Calculated results with some random noise added

Crystal; Space group; Case; Theory; Remark; Result
monoclinic hafnium oxide; -; complex of a magnesium atom occupying a hafnium lattice site and a magnesium atom occupying a hafnium lattice site; approximate HSE06; -; E_bind for Mg_Hf^{-2} + Mg_Hf^{0} ⇌ (Mg_Hf–Mg_Hf)^{-2} (> 0 is attractive) 0.48 eV
diamond cubic Si; Fd-3m; S on Si's site next to Te on Si's site; approximate HSE06; -; E_bind for S_Si^{0} + Te_Si^{0} ⇌ (S_Si–Te_Si)^{0} (> 0 is attractive) 1.97 eV
wurtzite gallium nitride; -; complex of a carbon atom occupying a nitrogen lattice site and a carbon atom occupying a gallium lattice site; approximate HSE06; -; E_bind for neutral defects (> 0 is attractive) 3.96 eV
zincblende Si0.5Ge0.5; F-43m; complex of a silicon vacancy defect and a carbon atom occupying a silicon lattice site, an ordered alloy; approximate HSE06; "C_Si–v_Si(-2) can rearrange into a lower defect; C_Si–v_Si can rearrange into a lower defect; C_Si(0) can rearrange into a lower defect"; E_bind for Fermi energy at the conduction band edge (> 0 is attractive) -0.04 eV
HfZrO4; Pc; La on Hf's site next to N on O's site, an ordered alloy; approximate HSE06; -; E_bind for La_Hf^{-1} + N_O^{-1} ⇌ (La_Hf–N_O)^{-2} (> 0 is attractive) -0.67 eV
sapphire (alumina); -; complex of a copper interstitial defect and a magnesium atom occupying an aluminum lattice site; approximate HSE06; Mg_Al–Cu_i can rearrange into a lower defect; E_bind for Mg_Al^{-1} + Cu_i^{+2} ⇌ (Mg_Al–Cu_i)^{+1} (> 0 is attractive) 1.18 eV
beta-gallium oxide; C2/m; complex of a silicon atom occupying a gallium lattice site and a germanium atom occupying a gallium lattice site; approximate HSE06; -; E_bind for neutral defects (> 0 is attractive) -0.28 eV
4H-silicon carbide; -; complex of a scandium atom occupying a silicon lattice site and a boron atom occupying a silicon lattice site; approximate HSE06; -; E_bind for B_Si^{-1} + Sc_Si^{-1} ⇌ (B_Si–Sc_Si)^{-2} (> 0 is attractive) -0.62 eV
germanium-I; -; complex of an oxygen interstitial defect and aluminum at a substitutional site; approximate HSE06; -; E_bind for Fermi energy at the valence band edge (> 0 is attractive) 0.16 eV
IGZO (InGaZnO4); P2/m; complex of a tin atom occupying a gallium lattice site and an aluminum atom occupying a gallium lattice site, an ordered alloy; approximate HSE06; -; E_bind for Fermi energy at the valence band edge (> 0 is attractive) 0.32 eV
zincblende indium phosphide; -; complex of a silicon atom occupying an indium lattice site and a selenium atom occupying a phosphorus lattice site; approximate HSE06; -; E_bind for Fermi energy at mid-gap (> 0 is attractive) -0.22 eV
anatase titanium dioxide; I4_1/amd; complex of a magnesium atom occupying a titanium lattice site and an aluminum atom occupying a titanium lattice site; approximate HSE06; "the host may rearrange around Al_Ti–Mg_Ti(0); the host may rearrange around Mg_Ti(+1)"; E_bind for Al_Ti^{-1} + Mg_Ti^{+1} ⇌ (Al_Ti–Mg_Ti)^{0} (> 0 is attractive) 1.26 eV
α-quartz silica; -; complex of a nitrogen atom occupying an oxygen lattice site and an arsenic atom occupying a silicon lattice site; approximate HSE06; -; E_bind for As_Si^{+1} + N_O^{-1} ⇌ (As_Si–N_O)^{0} (> 0 is attractive) 2.76 eV
2H-aluminum nitride; -; complex of a hafnium atom occupying an aluminum lattice site and a gallium atom occupying an aluminum lattice site; approximate HSE06; -; E_bind for neutral defects (> 0 is attractive) 0.1 eV
monoclinic zirconia; -; complex of a titanium atom occupying a zirconium lattice site and a fluorine atom occupying an oxygen lattice site; approximate HSE06; -; E_bind for F_O^{+1} + Ti_Zr^{0} ⇌ (F_O–Ti_Zr)^{+1} (> 0 is attractive) -0.54 eV
BN; F-43m; vacancy of N next to interstitial H; approximate HSE06; "v_N–H_i can rearrange into a lower defect; v_N can rearrange into a lower defect"; E_bind for neutral defects (> 0 is attractive) 5.08 eV